Please note that all values here are machine-learned estimates of the indicated method's results, not actual calculations or measurements. Some random noise has been added.

For a Ba–Ga defect pair (Ba_Ge–Ga_Ge) in diamond-cubic germanium (Fd-3m, no. 227), we find the ML-HSE06 association energy for neutral pair from neutral constituents (energy released on pairing) to be 1.03 eV.
Estimated dopant segregation energy for an interstitial Ti atom at the junction of Cr3Ga and Si(001) (remark: an idealized interface) (ML-r2SCAN): -2.8 eV.
According to ML-HSE06, the complex binding energy for neutral defects (energy released on pairing) for Sn on Ge's site next to interstitial Li in zinc-blende SiGe (F-43m, an ordered alloy) equals 0.39 eV.
For the neutral-interstitial binding energy of a cluster of three Sn substituted next to a vacancy in diamond cubic Si (Fd-3m) after capturing an extra Ni atom between lattice sites, ML-HSE06 yields about 1.90 eV.
We report the ML-HSE06 E_bind (neutral defects, isolated defects minus complex) for the complex formed by scandium at an interstitial site and a magnesium atom occupying a zinc lattice site in zinc-blende ZnS as 0.6 eV.
[ML-r2SCAN] The segregation energy (minimum dopant energy over interface sites minus its energy within the semiconductor) for Pd at an interstitial site at an interface site in the Ir2Si/Si(111) stack (remark: an idealized interface) is -1.50 eV.
This section concerns N at a site normally held by Si sitting between the Ti2In5 (relaxed from COD 7222709) film and the Si(111) surface (remark: an idealized interface), whose minimum segregation energy (interface minus semiconductor interior, at the most favourable site) in ML-r2SCAN is about -3.04 eV.
At the ML-HSE06 level, the binding energy Eb (neutral pair from neutral constituents, positive if bound) for the Mo_Ti-F_i complex in antiferrodistortive strontium titanium oxide is 1.8 eV.
Q: What is the ML-r2SCAN relaxed work of separation for La(001) on β-YF3-type YF3(010) with N at 1.83 monolayer coverage trapped beneath the film (remark: not checked against measurements)? A: about 1.3 J m⁻².
With ML-HSE06, the E_bind (positive means attraction) for neutral pair from neutral constituents for a Pt–Hf defect pair (Pt_B–Hf_i) in zinc-blende BN is 2.64 eV.
Modelling an interface holding N impurities at 7.2e14 cm⁻² between Y(0001) and anti-CdI2-type Ta2C(01-11) (remark: not checked against measurements) with ML-r2SCAN, one finds that the relaxed separation work (lower of the values for leaving the impurity on the film or on the substrate) is 2.28 J m⁻².
The short answer is that the ML-HSE06 association energy for neutral defects (positive means attraction) for a Sr-on-Hf substitution complexed with vanadium at an interstitial site in hafnon (hafnium silicate) is about 7.3 eV.
Going by ML-r2SCAN+rVV10, the relaxed work of separation for the Sb(0001)-on-B-type pentoxide-type Ta2O5(100) interface carrying an amount of O equivalent to 1.86 ML (remark: this method failed a lab check: a work of adhesion's change between two substrates) should be 0.36 J m⁻².
